Cr2NaKO7 (space group C2/c) / ML-r²SCAN / energy separation to the next conduction band 0.0 eV
AlCdGd3S7 (space group P63) / ML-r²SCAN / energy separation to the next conduction band 0.0 eV